Machine-learning estimates, not calculations

ML-estimated r2SCAN+rVV10 predicts that P6/mmm CoSn(10-10) on I4/mmm Ba2ZnN2(001) (remark: this method failed a lab check: work of separation) has an interface separation energy of 1.61 J m⁻². ML-estimated r2SCAN+rVV10 gives Fm-3m TiN(100) with a P4/mmm TiAl(001) overlayer an interface separation energy of 2.89 J m⁻². ML-estimated r2SCAN+rVV10 gives Fm-3m Ni(110) on Fm-3m LaBi(100) an interface separation energy of 2.56 J m⁻². ML-estimated r2SCAN+rVV10 predicts that P4/mbm YB4(001) with a Pm-3m LiTl(100) overlayer has an interface separation energy of 2.96 J m⁻². ML-estimated r2SCAN+rVV10 gives P-62m Pd2Si(0001) on Fm-3m SrF2(111) (remark: this method failed a lab check: work of separation) an interface separation energy of 0.48 J m⁻². ML-estimated r2SCAN+rVV10 gives Fd-3m Co3O4(110) with a Fm-3m Ir(110) overlayer (remark: this method failed a lab check: work of separation) an interface separation energy of 2.78 J m⁻². ML-estimated r2SCAN+rVV10 predicts that P63/mmc Li3P(0001) with a P63/mmc NiAs(10-10) overlayer (remark: this method failed a lab check: work of separation) has an interface separation energy of 1.02 J m⁻². ML-estimated r2SCAN+rVV10 gives Fd-3m C(110) on I-42d CuAlTe2(110) an interface separation energy of 2.14 J m⁻².